These calculated values have been blurred a little, so none is exact

Crystal, Symmetry, Case, Functional, Remark, Result
rutile tin dioxide, "P4₂/mnm, no. 136", Zn–H complex (Zn_Sn–Hᵢ), approximate HSE06, the host may rearrange around Zn_Sn–H_i(+1), complex binding energy for Zn_Sn⁰ + Hᵢ⁺¹ ⇌ (Zn_Sn–Hᵢ)⁺¹ (> 0 is attractive) 0.96 eV
beta-gallium oxide, -, C–Li complex (C_O–Liᵢ), approximate HSE06, -, complex binding energy for neutral pair from neutral constituents (> 0 is attractive) 0.81 eV
diamond cubic Si, Fd-3m, Al on Si's site next to a vacancy of Si, approximate HSE06, -, complex binding energy for Al_Si⁻¹ + V_Si⁻¹ ⇌ (Al_Si–V_Si)⁻² (> 0 is attractive) 0.7 eV
3C-silicon carbide, -, "vacancy-assisted diffusion of substitutional Ge on Si sites, singly negative, unpaired electrons: 3", approximate HSE06, "If the spin changes on the way, to 1 unpaired electrons, the barrier in r2SCAN could be as low as 3.52 eV; If the spin changes on the way, to 1 unpaired electrons, the barrier in HSE06 could be as low as 3.47 eV", 3D migration barrier 3.82 eV
hexagonal lanthanum oxide, -, Sr–H complex (Sr_La–Hᵢ), approximate HSE06, -, complex binding energy for Fermi energy at mid-gap (> 0 is attractive) 0.7 eV
zinc-blende Si₀.₅Ge₀.₅, -, "B–vacancy complex (B_Si–V_Ge), ordered alloy structure", approximate HSE06, B_Si–v_Ge(-1) can rearrange into a lower defect; B_Si–v_Ge(-2) can rearrange into a lower defect, (−1/−2) level relative to the valence band maximum 0.86 eV
IGZO, "P2/m, no. 10", "N–Zn complex (N_O–Zn_Ga), ordered alloy structure", approximate HSE06, N_O–Zn_Ga(+3) may not be converged; N_O(+4) may not be converged, complex binding energy for N_O⁺⁴ + Zn_Ga⁻¹ ⇌ (N_O–Zn_Ga)⁺³ (> 0 is attractive) 1.75 eV
wurtzite AlN, P63mc, Si on Al's site next to interstitial N, approximate HSE06, -, complex binding energy for Si_Al⁺¹ + Nᵢ⁰ ⇌ (Si_Al–Nᵢ)⁺¹ (> 0 is attractive) 0.14 eV
ordered Hf₀.₅Zr₀.₅O₂, "Pc, no. 7", "Al–Mg complex (Al_Zr–Mg_Hf), ordered alloy structure", approximate HSE06, the host may rearrange around Al_Zr–Mg_Hf(-1); Al_Zr–Mg_Hf can rearrange into a lower defect, complex binding energy for Al_Zr⁰ + Mg_Hf⁻¹ ⇌ (Al_Zr–Mg_Hf)⁻¹ (> 0 is attractive) 0.75 eV
beta-silicon nitride, -, C–P complex (C_Si–P_Si), approximate HSE06, -, donor ionization energy (+1/0) 2.99 eV
o-hafnium oxide, "Pca2₁, no. 29", La–Zr complex (La_Hf–Zr_Hf), approximate HSE06, -, (0/−1) level's depth below the conduction band minimum 5.48 eV
zinc telluride, -, P–vacancy complex (P_Te–V_Zn), approximate HSE06, P_Te–v_Zn can rearrange into a lower defect, complex binding energy for Fermi energy at the conduction band edge (> 0 is attractive) -1.28 eV
boron nitride, "F4̄3m, no. 216", Be–vacancy complex (Be_B–V_N), approximate HSE06, v_N can rearrange into a lower defect, complex binding energy for Be_B⁻¹ + V_N⁺¹ ⇌ (Be_B–V_N)⁰ (> 0 is attractive) 1.41 eV
rhombohedral lanthanum aluminate, -, Mg–H complex (Mg_Al–Hᵢ), approximate HSE06, -, (+1/0) level relative to the valence band maximum 0.79 eV
cubic diamond (carbon), -, Al–Al complex (Al_C–Al_C), approximate HSE06, -, complex binding energy for Al_C⁻¹ + Al_C⁰ ⇌ (Al_C–Al_C)⁻¹ (> 0 is attractive) -0.19 eV
zinc-blende GaAs, F-43m, S on As's site next to interstitial H, approximate HSE06, -, complex binding energy for S_As⁺¹ + Hᵢ⁻¹ ⇌ (S_As–Hᵢ)⁰ (> 0 is attractive) 0.78 eV